Surrogate-model predictions

## Au(110) on a ZrGeO₄(001) substrate
surrogate r²SCAN+rVV10 results
remark: this method failed a lab check: work of separation
W_sep: 0.76 J/m2

## Mo₃B₂(110) on a SrCuAs(101̄0) substrate
surrogate r²SCAN+rVV10 results
remark: this method failed a lab check: work of separation
W_sep: 2.32 J/m2

## Cmcm CrB(010) on Cmcm VB(010)
surrogate r²SCAN+rVV10 results
W_sep: 8.48 J/m2

## Pna21 ZnCl2(010) on P42/mmc PtS(110)
surrogate r²SCAN+rVV10 results
W_sep: 0.65 J/m2

## Na(110) on a B₆As(101̄1) substrate
surrogate r²SCAN+rVV10 results
remark: this method failed a lab check: work of separation
W_sep: 1.75 J/m2

## Ti₃B₄(001) on a NiAl(110) substrate
surrogate r²SCAN+rVV10 results
W_sep: 3.18 J/m2

## Fm-3m Pt(111) on I-42d CuInS2(101)
surrogate r²SCAN+rVV10 results
remark: this method failed a lab check: work of separation
W_sep: 1.69 J/m2

## Pd(110) on a hexagonal Co(0001) substrate
surrogate r²SCAN+rVV10 results
W_sep: 3.45 J/m2

## Cu(111) on a PbF₂(111) substrate
surrogate r²SCAN+rVV10 results
remark: this method failed a lab check: work of separation
W_sep: 0.66 J/m2

## MoP₂(111) on a Hf₃Al₃C₅(0001) substrate
surrogate r²SCAN+rVV10 results
W_sep: 2.74 J/m2

## Ta(100) on a NbGe₂(101̄0) substrate
surrogate r²SCAN+rVV10 results
W_sep: 4.22 J/m2

## Ga(111) on a MgPd(100) substrate
surrogate r²SCAN+rVV10 results
W_sep: 3.01 J/m2

## Bi₂MgO₆(101) on a Si₂N₂O(110) substrate
surrogate r²SCAN+rVV10 results
W_sep: 3.43 J/m2

## FePt(101) on a CaGa₂As₂(112̄0) substrate
surrogate r²SCAN+rVV10 results
remark: this method failed a lab check: work of separation
W_sep: 2.19 J/m2

## Fm-3m CdF2(110) on Pnma Sb2Se3(101)
surrogate r²SCAN+rVV10 results
W_sep: 0.63 J/m2

## RuIn₃(101) on an AlInP₂(100) [zincblende (110)] substrate
surrogate r²SCAN+rVV10 results
W_sep: 1.56 J/m2

## LaNbO₄(010) on a ThCu₂P₂(101̄1) substrate
surrogate r²SCAN+rVV10 results
W_sep: 0.99 J/m2

## LaH₂(110) on a La₂TiO₅(100) substrate
surrogate r²SCAN+rVV10 results
remark: this method failed a lab check: work of separation
W_sep: 1.72 J/m2

## Fm-3m Co(100) on I4/mcm Mo5Si3(110)
surrogate r²SCAN+rVV10 results
W_sep: 4.71 J/m2

## Ca(001) on a Co2Si-structured Ni₂Si(210) substrate
surrogate r²SCAN+rVV10 results
remark: this method has passed no lab check, and failed one on pairs that react
W_sep: 2.31 J/m2

## TaC(100) on a NaLuS₂(101̄4) substrate
surrogate r²SCAN+rVV10 results
remark: this method failed a lab check: work of separation
W_sep: 0.71 J/m2

## LaNi₂(100) on a CaZn₂As₂(0001) substrate
surrogate r²SCAN+rVV10 results
remark: this method failed a lab check: work of separation
W_sep: 2.03 J/m2

## Mn₅Ge₃(101̄0) on a RbTmS₂(101̄4) substrate
surrogate r²SCAN+rVV10 results
remark: this method failed a lab check: work of separation
W_sep: 0.98 J/m2

## LaZn(100) on a Zr₂Si(101) substrate
surrogate r²SCAN+rVV10 results
W_sep: 2.75 J/m2

## BaMoO₃(100) on a CdSnP₂(100) substrate
surrogate r²SCAN+rVV10 results
remark: this method failed a lab check: work of separation
W_sep: 1.23 J/m2

## CuAl₂(101) on a Ga(001) substrate
surrogate r²SCAN+rVV10 results
W_sep: 1.73 J/m2

## rhombohedral Al₂O₃(011̄2) on a PtS(112) substrate
surrogate r²SCAN+rVV10 results
W_sep: 0.96 J/m2

## Hf₅Si₃(0001) on a Tc(0001) substrate
surrogate r²SCAN+rVV10 results
W_sep: 4.56 J/m2

## BAs(110) on a GeSe(100) substrate
surrogate r²SCAN+rVV10 results
W_sep: 0.86 J/m2

## Pm-3m HfRu(110) on P42/mnm RuO2(101)
surrogate r²SCAN+rVV10 results
W_sep: 4.28 J/m2

## P63/mmc Pt2B(0001) on Cmcm SrSn(001)
surrogate r²SCAN+rVV10 results
W_sep: 2.51 J/m2

## RbN₃(001) on a tetragonal BaTiO₃(100) substrate
surrogate r²SCAN+rVV10 results
W_sep: 0.62 J/m2